According to ML-r²SCAN, the Cu–Zn antisite pair in rhombohedral SrCuZnGa intermetallic (space group R3m) (charge: 0) has an antisite pair formation energy (nearby sites) of 0.0 eV. At the ML-r²SCAN+rVV10 level, Cu and Sn on each other's sites in NbCu6Sn3S11 (space group P-1) (charge: 0) shows an antisite pair formation energy (nearby sites) of 1.1 eV. At the ML-r²SCAN+rVV10 level, the Cd–Zn antisite pair in tetragonal beryllium cadmium zinc telluride (Be2Cd2ZnTe5) (space group I-4m2) (charge: 0) shows an antisite pair formation energy (nearby sites) of -0.1 eV. At the ML-r²SCAN level, Ag and Bi on each other's sites in AgBiCr4O14 (space group I4) (charge: 0) shows an antisite pair formation energy (nearby sites) of 0.1 eV. According to ML-r²SCAN, Au and Bi on each other's sites in BaAu2Bi2 (space group P4/nmm) (charge: 0) has an antisite pair formation energy (nearby sites) of 1.0 eV. At the ML-r²SCAN+rVV10 level, the P–Al antisite pair in monoclinic nickel aluminum phosphide (Ni2AlP) (space group P21/c) (charge: 0) shows an antisite pair formation energy (nearby sites) of 1.9 eV. At the ML-r²SCAN level, the Ga–Ir antisite pair in orthorhombic SrIrGa3 intermetallic (space group Cmcm) (charge: 0) shows an antisite pair formation energy (nearby sites) of 1.1 eV. According to ML-r²SCAN, the N–Ni antisite pair in cubic nickel aluminum nitride (Ni20AlN14) (space group Fm-3m) (charge: 0) has an antisite pair formation energy (nearby sites) of 4.1 eV. According to ML-r²SCAN+rVV10, the Al–In antisite pair in cubic Sc3Al7In21Bi2As28 (space group P-43m) (charge: 0) has an antisite pair formation energy (nearby sites) of -0.4 eV. At the ML-r²SCAN+rVV10 level, the Mg–Sc antisite pair in rhombohedral magnesium platinum scandium oxide (MgPtSc2O6) (space group R-3) (charge: 0) shows an antisite pair formation energy (nearby sites) of 0.7 eV. According to ML-r²SCAN, the Ru–Gd antisite pair in hexagonal gadolinium ruthenium germanide (GdRuGe) (space group P-62m) (charge: 0) has an antisite pair formation energy (nearby sites) of 3.6 eV. At the ML-r²SCAN level, the Mg–Zn antisite pair in cubic Mg3Zn3Te2O12 (space group Ia-3d) (charge: 0) shows an antisite pair formation energy (nearby sites) of 0.8 eV. According to ML-r²SCAN+rVV10, the Rb–Cd antisite pair in orthorhombic rubidium dysprosium cadmium selenide (RbDyCdSe3) (space group Cmcm) (charge: 0) has an antisite pair formation energy (nearby sites) of 3.0 eV. According to ML-r²SCAN, Co and Mn on each other's sites in MnCoC (space group P4/nmm) (charge: 0) has an antisite pair formation energy (nearby sites) of 1.0 eV. According to ML-r²SCAN, Sb and Nd on each other's sites in Nd4Hf6FeCu3Sb10 (space group I-4m2) (charge: 0) has an antisite pair formation energy (nearby sites) of 3.2 eV. At the ML-r²SCAN level, Al and Sr on each other's sites in SrAl2O4 (space group P21/m) (charge: 0) shows an antisite pair formation energy (nearby sites) of 5.7 eV. According to ML-r²SCAN+U, Sc and Br on each other's sites in ScOBr (space group I212121) (charge: 0) has an antisite pair formation energy (nearby sites) of 7.2 eV. At the ML-r²SCAN level, the Cu–Sb antisite pair in cubic CuSbS (space group P213) (charge: 0) shows an antisite pair formation energy (nearby sites) of 1.9 eV. According to ML-r²SCAN, the Mg–Zn antisite pair in trigonal magnesium zinc strontium fluoride (MgZnSrF6) (space group P-31c) (charge: 0) has an antisite pair formation energy (nearby sites) of -0.2 eV. According to ML-r²SCAN, the Ag–B antisite pair in cubic AgB2S4 (space group Fd-3m) (charge: 0) has an antisite pair formation energy (nearby sites) of 1.8 eV. According to ML-r²SCAN, the Ge–Pd antisite pair in cubic palladium germanide (PdGe2) (space group Fm-3m) (charge: 0) has an antisite pair formation energy (nearby sites) of 1.1 eV. At the ML-r²SCAN level, the B–Pt antisite pair in monoclinic palladium platinum boride (Pd3PtB2) (space group Pm) (charge: 0) shows an antisite pair formation energy (nearby sites) of 3.1 eV. According to ML-r²SCAN, Al and Sc on each other's sites in ScAl7As8 (space group F-43m) (charge: 0) has an antisite pair formation energy (nearby sites) of -0.3 eV. According to ML-r²SCAN+rVV10, the Ca–Tl antisite pair in tetragonal calcium thallium sulfide (CaTl2S4) (space group P4/nnc) (charge: 0) has an antisite pair formation energy (nearby sites) of 1.1 eV. At the ML-r²SCAN level, the Al–V antisite pair in cubic vanadium aluminum oxide (V6Al7O16) (space group I-43d) (charge: 0) shows an antisite pair formation energy (nearby sites) of 2.2 eV. According to ML-r²SCAN+rVV10, the Sb–Np antisite pair in cubic neptunium antimonide (NpSb) (space group Fm-3m) (charge: 0) has an antisite pair formation energy (nearby sites) of 6.3 eV. At the ML-r²SCAN level, the Mg–Be antisite pair in trigonal magnesium beryllium fluoride (MgBeF4) (space group P3121) (charge: 0) shows an antisite pair formation energy (nearby sites) of 1.0 eV. According to ML-r²SCAN, the Al–P antisite pair in tetragonal calcium aluminum nickel phosphide (Ca4Al11Ni2P2) (space group P4mm) (charge: 0) has an antisite pair formation energy (nearby sites) of 1.0 eV. According to ML-r²SCAN+rVV10, Bi and Te on each other's sites in Bi2Te2Se (space group R-3m) (charge: 0) has an antisite pair formation energy (nearby sites) of 1.6 eV. At the ML-r²SCAN+U level, the Si–Nb antisite pair in orthorhombic Nb2SiO5 (space group Fddd) (charge: 0) shows an antisite pair formation energy (nearby sites) of 3.4 eV. According to ML-r²SCAN, the Li–Hg antisite pair in monoclinic Li2Ag3HgPS6 (space group C2) (charge: 0) has an antisite pair formation energy (nearby sites) of 0.3 eV. At the ML-r²SCAN level, the Co–Fe antisite pair in tetragonal Fe3Co4In intermetallic (space group P4/mmm) (charge: 0) shows an antisite pair formation energy (nearby sites) of 0.2 eV.